Rough figures, taken from calculations and perturbed at random

Task: estimate the approximate HSE06 result for a vacant O site complexed with substitutional Sn on the Hf site in monoclinic HfO₂.
Answer: binding energy (positive if they attract) (Sn_Hf(0) + v_O(0) → Sn_Hf–v_O(0)) 2.08 eV